## BiGeTe2I (No. 160)
ML-HSEsol results
predicted band gap: 1.12 eV